Estimates from a network trained on simulations for materials that may not exist

ML-DFT-r2SCAN predicts that copper rhodium sulfide (CuRhS4) (C2/m, no. 12) has a resistivity–mean free path product along the worst axis of 75 ×10⁻¹⁶ Ω m².

ML-DFT-r2SCAN gives intermetallic Sc3RhCu2 (P-3m1, no. 164) an average sound speed v_avg of 3.01 km s⁻¹.

ML-DFT-r2SCAN predicts that magnesium silver gold sulfide (Mg4Ag7Au12S) (P4/mmm, no. 123) has a resistivity–mean free path product along the worst axis of 19.2 ×10⁻¹⁶ Ω m².

ML-DFT-r2SCAN predicts that calcium palladium phosphide (CaPdP) (P63/mmc, no. 194) has a maximum phonon wavenumber of 339 cm-1.

ML-DFT-r2SCAN predicts that tungsten molybdenum platinum phosphide (WMoPt2P4) (P-6m2, no. 187) has an average sound speed v_avg of 3.39 km s⁻¹.

ML-DFT-r2SCAN predicts that the (100) surface of V5Se2 (C2/c) has a mean tensile surface stress (τ_11 + τ_22)/2 of -0.09 N/m.

ML-DFT-r2SCAN gives zinc magnesium indium sulfide (Zn2MgIn2S5) (Cm, no. 8) (at 300 K) a lattice component of thermal diffusivity of 3.26 mm²/s.

ML-DFT-r2SCAN predicts that Sr2Au3Zn4V (P-4m2) (remark: probably metallic, and in good metals electrons carry most of the heat) has a κ_L,min of 0.481 W m⁻¹ K⁻¹.

ML-DFT-r2SCAN gives intermetallic Ta5NbW4 (P3m1, no. 156) a reflectivity (550 nm) of 50.3 %.

ML-DFT-r2SCAN predicts that YSc2Cu4Ge4 (Immm) has an interband ε_2 at 0.5 eV of 26.4.

ML-DFT-r2SCAN predicts that Hg3AlP3N (P21, no. 4) has an estimated energy gap including spin-orbit interaction of 0.06 eV.

ML-DFT-r2SCAN gives intermetallic PtCoAl (P3m1, no. 156) a magnitude of the spin polarization at the Fermi level of 9.0 %.

ML-DFT-r2SCAN predicts that calcium yttrium scandium oxide (CaY2ScO) (P4/mmm, no. 123) has a resistivity–mean free path product along the worst axis of 26.6 ×10⁻¹⁶ Ω m².

ML-DFT-r2SCAN gives Ga10P6Se3S3 (R3m, no. 160) a specific isochoric heat capacity c_v at T = 298 K of 0.404 J g⁻¹ K⁻¹.

ML-DFT-r2SCAN predicts that intermetallic Ti4MoMg3 (P4/mmm, no. 123) has a bulk modulus −V(∂P/∂V) of 83 GPa.

ML-DFT-r2SCAN gives CoNiRhPt (I-4m2) a C13 of 187 GPa.

ML-r2SCAN and r2SCAN+rVV10 gives SrZnTe2O6 (C2/c, no. 15) an ionic permittivity of 5.0.

ML-DFT-r2SCAN predicts that Rh3Sn12Ni3Y2La4 (Amm2, no. 38) has a visible light transmittance of a 10 nm film of 26.1 %.

ML-DFT-r2SCAN gives intermetallic CoRu2 (P63/mmc, no. 194) an average volume per atom of 12.7 Å^3/atom.

ML-r2SCAN+rVV10 predicts that AuPbScBr4Cl4 (I422, no. 97) has a SOC-corrected cohesive energy of 3.14 eV per atom.

ML-DFT-r2SCAN gives zinc titanium oxide (Zn2TiO4) (C2, no. 5) an average volume per atom of 11.0 Å^3/atom.

ML-DFT-r2SCAN predicts that Cu7Ta4Se3S11 (F-43m, no. 216) has an absorption cross section per particle volume (C_abs/V) for a small sphere immersed in water, 400 to 700 nm of 3.56 μm²/μm³.

ML-r2SCAN+rVV10 predicts that TiLaSbS6 (P21/c, no. 14) has a C12 of 31 GPa.

ML-r2SCAN+rVV10 shifted to the HSE06 gap gives cesium thallium indium chloride (Cs2TlInCl6) (R3, no. 146) a n (E ∥ c, λ = 589 nm) of 1.84.

ML-r2SCAN+U predicts that Pb3CrB3O9 (R-3, no. 148) has a logarithmic derivative of the magnetic moment with respect to volume of 0.07.

ML-DFT-r2SCAN predicts that spinel Al2CdSe4 (at 300 K) has a coherences' conductivity κ_C as a percentage of total lattice thermal conductivity of 6.8.

ML-r2SCAN with HSE06 band edges gives CuS2 in contact with Ge (111) (remark: this method failed a lab check) a hole Schottky barrier of 0.30 eV.

ML-DFT-r2SCAN gives intermetallic Ca5AgAu4 (P-3, no. 147) a reflectivity (633 nm) of 69.3 %.

ML-DFT-r2SCAN predicts that intermetallic ScTc2Ga (P4nc, no. 104) has a magnetic moment per atom of 0.000 Bohr magnetons per atom.

ML-HSE06 + SOC predicts that the Al0.5Ga0.5As0.125P0.875/In0.0625Al0.875Ga0.0625As interface on a (001) GaAs substrate has an estimated energy gap of Al0.5Ga0.5As0.125P0.875 of 1.79 eV.

ML-r2SCAN+rVV10 gives the P6/mmm LaZn5 (10-10)/Fm-3m Cu (100) interface a Φ(LaZn5) − Φ(Cu) of -0.47 eV.

ML-r2SCAN+rVV10 predicts that C12H17NO4 (C2/c, no. 15) has a DOS effective mass m*_DOS (holes) of 10.5 m_e.